crystal, space group, system, theory, remark, acceptor level (0/-1) above E_v [eV]
AsAuO4, C2/c, N substitutional on O, ML-r2SCAN with HSE06 band edges, further charges may be stable, 2.82
AlCdSbTe, R3m, N substitutional on Te, ML-HSE06, further charges may be stable, 0.04